A machine-learned model estimated all of the following values to approximate the stated functional; they are not calculations or measurements. Some random noise has been added.

If you need the association energy (isolated defects minus complex) for neutral pair from neutral constituents for Ta on Be's site next to interstitial Pt in wurtzite BeO (P63mc), ML-predicted HSE06 gives 2.9 eV.
The binding energy (positive if they attract) (between neutral defects) that ML-predicted HSE06 assigns to the O_i-Br_O complex in anatase (TiO2) is about 1.86 eV.
When substitutional Pd on the Zn site next to substitutional P on the S site in cubic SZn is treated with ML-predicted HSE06, the pairing energy (positive = bound) for neutral pair from neutral constituents is 3.1 eV.
Q: What is the ML-predicted HSE06 binding energy of the complex for neutral pair from neutral constituents (energy released on pairing) for a defect pair of hafnium incorporated on the calcium sublattice and a missing calcium atom (Hf_Ca–V_Ca) in cubic calcium fluoride? A: 6.8 eV.
Within the ML-predicted HSE06 approximation, the binding energy of the complex (energy cost of separating the pair) for neutral pair from neutral constituents for the complex formed by La substituting for Sn and the W interstitial in α-tin monoxide (P4/nmm) takes the value about -0.08 eV.
ML-predicted HSE06 | a defect pair of a S-on-As substitution and a S interstitial in zinc-blende AlAs | pairing energy (positive means attraction) for neutral defects | about 1.5 eV
Question: For H on O's site next to Ta on Al's site in α-Al2O3 (R-3c), what is the binding energy (neutral pair from neutral constituents, positive = bound) in ML-predicted HSE06? Answer: 2.0 eV.
If ML-predicted HSE06 is used for the N_O–Al_Cu pair in cuprite Cu2O, the resulting association energy for neutral defects (energy released on pairing) is 1.6 eV.
If you need the binding energy Eb (positive means attraction) for neutral defects for the Pd–Nb complex (Pd_i–Nb_i) in CuAu-type InGaAs2 (an ordered alloy), ML-predicted HSE06 gives about 1.07 eV.
In this work, the binding energy (positive if they attract) (between neutral defects) for a Co interstitial defect next to a Ti interstitial defect in orthorhombic HfO2 (Pca2_1) at the ML-predicted HSE06 level is 0.6 eV.
Using ML-predicted HSE06, we find that the binding energy (positive if they attract) (between neutral defects) for a N–Fe defect pair (NO–FeSc) in C-type scandium(III) oxide is 0.9 eV.
In ML-predicted HSE06, the complex binding energy for neutral pair from neutral constituents (isolated defects minus complex) associated with Sb on Ga's site next to interstitial Hf in zinc-blende GaP (F-43m) is 0.6 eV.
Within ML-predicted HSE06, the binding energy (positive if they attract) (between neutral defects) for a complex of zinc substituting for boron and tellurium substituting for arsenic in cubic boron arsenide (F-43m) comes to 2.34 eV.
In the case of the P_As–Sb_Ga pair in GaAs, the association energy (neutral defects, positive = bound) from ML-predicted HSE06 is about 0.5 eV.
The ML-predicted HSE06 result for the Eb (neutral defects, positive if bound) of the Zn_Al-Liᵢ complex in zinc-blende AlAs (F4̄3m, cubic) is 1.8 eV.
